ML-r2SCAN+rVV10 gives Pt3Sn(111)/PtSi(111) (MnP type) (remark: this method failed a lab check) a W_sep of 2.89 J m-2. ML-r2SCAN predicts that VRh3 on a GaN(10-10) substrate has a γ_int of 1.90 J m-2. ML-r2SCAN+rVV10 with HSE06 band edges gives Ta(110)/KCl(110) (rock salt type) an electron injection barrier of 1.69 eV. ML-r2SCAN gives Y3ScGa12 in P4/mmm a predicted band gap of 0.00 eV. ML-r2SCAN with HSE06 band edges gives Ti3Ga on a Ga2AsSb(001) substrate (remark: this method failed a lab check) an electron injection barrier of 0.07 eV. ML-r2SCAN+U and HSE06 gives UInO4 in Cmmm a low-frequency dielectric constant of 16.7. ML-HSE06 + spin-orbit coupling gives GaAs/InAs0.125P0.875 on GaAs(001) (remark: this method failed a lab check) a CBO (second layer relative to the first layer) of -0.20 eV. ML-r2SCAN+rVV10 gives SnH3SI3 in Pm an effective hole mass of 0.38 m_0. ML-r2SCAN gives Ni2ZrP2 in P-3m1 a K0 of 170 GPa. ML-PBEsol gives Cr2RhN in Aea2 a shear modulus μ of 141 GPa. an ML model of the study of a defect (r2SCAN, against HSE06's band edges) predicts that arsenic on the oxygen site in ZnMgO2 in P3m1 (remark: further charges may be stable) has a ΔEf of the defect at midgap under optimal growth conditions for its formation of 3.32 eV. ML-r2SCAN with hybrid band edges gives amorphous Ti0.9Zr0.1O2 on Ga2AsSb (remark: a learned potential made the glass; this method failed a lab check) a CBO (insulator relative to the semiconductor) of 1.04 eV. ML-r2SCAN+rVV10 predicts that a-In7Sb5Se88 (remark: a learned potential made the glass) has a Young's modulus of elasticity of 15.2 GPa. ML-HSE06+D3 predicts that ZnBiRbTe3 in Cmcm has a formation enthalpy of -0.61 eV per atom. ML-r2SCAN predicts that the (102) face of Cu5Ir3 in P4/nmm has a vacuum work function of 5.03 eV. ML-r2SCAN+rVV10 predicts that Pd(001)/PbO(001) (litharge type) (remark: this method failed a lab check) has a W_sep of 1.35 J m-2. ML-r2SCAN with hybrid band edges predicts that Sc0.6Zr0.4O1.7 on 1L MoS2 (remark: a learned potential made the glass; this method failed a lab check) has a CBO (insulator relative to the semiconductor) of 2.43 eV. ML-r2SCAN with HSE06 band edges gives a vacant titanium site in dibarium titanate (Ba2TiO4) in I4/mmm (at the allowed chemical potentials that minimize its formation energy) (remark: further charges may be stable) a formation energy with the Fermi level at midgap of 2.76 eV. ML-r2SCAN with HSE06's shift gives a-(SiO2)0.734(La2O3)0.152(Al2O3)0.114 (remark: a learned potential made the glass; this method failed a lab check) a predicted Tauc band gap of 6.57 eV. ML-r2SCAN gives Al2RuRe4Ba7 in P4/mmm a formation enthalpy of 0.05 eV per atom. ML-r2SCAN+rVV10 gives C12H16N6O20Ge in P-1 an effective hole mass of 12.2 m_0. ML-r2SCAN on a learned potential's paths predicts that Ta_i diffusion in Ta5As4 in I4/m (path: the easiest) has an activation energy for migration of 0.82 eV. ML-HSE06 + spin-orbit coupling predicts that Hg0.625Cd0.375S0.3125Se0.6875/CdSe0.625Te0.375 on GaAs(110) (remark: this method failed a lab check) has a CBO (second layer relative to the first layer) of 0.67 eV. ML-r2SCAN gives Ni3Ru in contact with SiO2 (remark: a learned potential made the glass) an unrelaxed work of adhesion of 0.82 J m-2.